formula & space group & functional & remark & result \\
\hline
B1 H1 Na2 O3 & Pnma & ML-r2SCAN & - & hole mass 4 m_e \\
LaInO₃/BaSnO₃ heterostructure, strained to BiSc₀.₂₅Lu₀.₇₅O₃ (001) & - & an ML model of a dielectric-dependent hybrid with spin–orbit coupling & this method failed a lab check & electron barrier from the first layer into the second -2.4 eV \\